Surrogate-model predictions

Ti (0001)/CuAl2-type Ni2B (112) / ML-estimated r2SCAN+rVV10 (remark: this method has passed no lab check, and failed one on pairs that react) / separation work 5.24 J m-2
V (100) on top of Nb21S8 (110) / ML-estimated r2SCAN+rVV10 / ideal work of separation (W_sep) 4.45 J m-2
CuAl (001) on top of Cu2ZnSiTe4 (001) / ML-estimated r2SCAN+rVV10 (remark: this method failed a lab check: work of separation) / ideal work of separation (W_sep) 1.45 J m-2
Ir2Si (010) on top of BaF2 (110) / ML-estimated r2SCAN+rVV10 (remark: this method failed a lab check: work of separation) / ideal work of separation (W_sep) 0.53 J m-2
Fm-3m Co(111) on P63/mmc Pm(0001) / ML-estimated r2SCAN+rVV10 / ideal work of separation (W_sep) 3.51 J m-2
AlInP2 (100) [zincblende (110)] on top of BiFeO3 (11-20) / ML-estimated r2SCAN+rVV10 / ideal work of separation (W_sep) 2.37 J m-2
TaB (010) on top of InGaSb2 (001) [zincblende (100)] / ML-estimated r2SCAN+rVV10 (remark: this method failed a lab check: work of separation) / ideal work of separation (W_sep) 3.13 J m-2
hexagonal Co (0001) on top of SrAg5 (10-10) / ML-estimated r2SCAN+rVV10 / ideal work of separation (W_sep) 2.25 J m-2
ZrAl3 (001) on top of RbGeI3 (100) / ML-estimated r2SCAN+rVV10 (remark: this method failed a lab check: work of separation) / ideal work of separation (W_sep) 0.81 J m-2
C2/c YNbO4(010) on Cmce BaB2Se6(001) / ML-estimated r2SCAN+rVV10 / ideal work of separation (W_sep) 0.32 J m-2
La2Zr2O7 (110) on top of CuAlSe2 (110) / ML-estimated r2SCAN+rVV10 / ideal work of separation (W_sep) 0.89 J m-2
Fe3Al (110) on top of Co2MnGa (110) / ML-estimated r2SCAN+rVV10 / ideal work of separation (W_sep) 5.32 J m-2
NbGe2 (10-10) on top of Co2B (101) / ML-estimated r2SCAN+rVV10 / ideal work of separation (W_sep) 3.68 J m-2
In (110) on top of NbGe2 (10-10) / ML-estimated r2SCAN+rVV10 / ideal work of separation (W_sep) 1.88 J m-2
Pt2B (0001) on top of BaMoO3 (110) / ML-estimated r2SCAN+rVV10 / ideal work of separation (W_sep) 1.44 J m-2
CrO2 (100) on top of TiB2 (10-12) / ML-estimated r2SCAN+rVV10 / ideal work of separation (W_sep) 3.96 J m-2
P-3m1 CaO2H2(0001) on Pbcm TlF(001) / ML-estimated r2SCAN+rVV10 / ideal work of separation (W_sep) 0.33 J m-2
Au (110) on top of Fe2B (101) / ML-estimated r2SCAN+rVV10 / ideal work of separation (W_sep) 2.93 J m-2
ZrB2 (10-11) on top of Tc (0001) / ML-estimated r2SCAN+rVV10 / ideal work of separation (W_sep) 4.42 J m-2
NbRh3 (100) on top of CaTiO3 (100) / ML-estimated r2SCAN+rVV10 (remark: this method failed a lab check: work of separation) / ideal work of separation (W_sep) 1.98 J m-2
TmTl (110) on top of V6Si5 (011) / ML-estimated r2SCAN+rVV10 / ideal work of separation (W_sep) 2.47 J m-2
AuSn (0001) on top of Ag5SbS4 (110) / ML-estimated r2SCAN+rVV10 (remark: this method failed a lab check: work of separation) / ideal work of separation (W_sep) 1.23 J m-2
Sr3SnO (110) on top of NbAs2 (001) / ML-estimated r2SCAN+rVV10 / ideal work of separation (W_sep) 1.78 J m-2
NdTe (100) on top of V2AlC (0001) / ML-estimated r2SCAN+rVV10 / ideal work of separation (W_sep) 2.32 J m-2